These calculated values have been blurred a little, so none is exact.

For the ΔEm for 3D migration for Y migration by the vacancy mechanism in InP (F-43m, zinc-blende, on In's site, paired with a vacancy of In, charge -3), the approximate hybrid DFT (HSE06) value is about 1.64 eV.
In the case of the sulfur–vacancy pair moving on the oxygen sublattice in rutile germanium dioxide (q=+2), the Em in the (0 0 1) plane from approximate hybrid DFT (HSE06) is 2.41 eV.
Within the approximate DFT (r2SCAN) approximation, the migration energy barrier along the [0 0 1] direction for phosphorus interstitial migration in α-quartz silica (q=+1) (remark: The lowest form's or the saddle's largest moves, in the smaller cell and then in HSE06, add up to over 0.8 Å, so HSE06's value is less sure) takes the value 1.09 eV.
In the approximate hybrid DFT (HSE06) description of arsenic interstitial migration in wurtzite aluminum nitride (q=-1), the ΔEm for 3D migration is about 1.58 eV.
System: boron interstitial migration in diamond-cubic silicon (q=+1); functional: approximate DFT (r2SCAN); ΔEm for 3D migration: 0.6 eV.
Within the approximate DFT (r2SCAN) approximation, the ΔEm for 3D migration for Mg migration by the interstitial mechanism in SnO (P4/nmm, tetragonal, charge +2) (remark: r2SCAN's barrier changed by +0.50 eV from the smaller supercell to the larger, so it may not be converged in the cell's size) takes the value about 1.1 eV.
Property: ΔEm for 3D migration; system: the nitrogen–vacancy pair moving on the oxygen sublattice in garnet YAG (q=+1); approximate DFT (r2SCAN) value: about 0.96 eV.
Checked the approximate DFT (r2SCAN) migration energy barrier along the [0 0 1] direction for tin interstitial migration in α-quartz germanium dioxide (q=+4) (remark: r2SCAN's barrier changed by -0.35 eV from the smaller supercell to the larger, so it may not be converged in the cell's size) and got about 1.08 eV.
Here the ΔEm for 3D migration for hydrogen interstitial migration in zincblende gallium antimonide (q=+1) is given by approximate DFT (r2SCAN) as about 0.9 eV.
With the approximate hybrid DFT (HSE06) functional, the ΔEm for 3D migration for S migration by the interstitial mechanism in InP (F-43m, zinc-blende, charge 0) works out to about 0.45 eV.
Within the approximate hybrid DFT (HSE06) approximation, the migration energy barrier along the [0 1 0] direction for arsenic interstitial migration in rutile germanium dioxide (q=+3) takes the value 1.9 eV.
The approximate DFT (r2SCAN) result for the Em in the (0 0 1) plane of potassium interstitial migration in bulk 2H-molybdenum disulfide (q=+1) (remark: r2SCAN's barrier changed by -0.35 eV from the smaller supercell to the larger, so it may not be converged in the cell's size) is 1.7 eV.
Within approximate hybrid DFT (HSE06), the migration energy barrier along the [0 0 1] direction for the carbon–vacancy pair moving on the oxygen sublattice in rutile tin dioxide (q=0, unpaired electrons: 2) (remark: At the lowest form or the saddle a carrier is only weakly bound, and spreads over much of the supercell) comes to 2.5 eV.
The approximate DFT (r2SCAN) functional places the migration energy barrier along the [1 0 1] direction for Co migration by the interstitial mechanism in HfO2 (P21/c, monoclinic, charge +2, unpaired electrons: 1) (remark: If the spin changes on the way, to 3 unpaired electrons, the barrier in r2SCAN could be as low as 3.10 eV; If the spin changes on the way, to 3 unpaired electrons, the barrier in HSE06 could be as low as 2.89 eV) at about 3.9 eV.
Result for hydrogen interstitial migration in hexagonal boron nitride (q=+1), approximate hybrid DFT (HSE06) level, Em in the (0 0 1) plane: about 0.92 eV.
Checked the approximate DFT (r2SCAN) Em in the (0 0 1) plane for lanthanum interstitial migration in ordered zincblende In₀.₅Ga₀.₅As (q=+3) and got 0.7 eV.
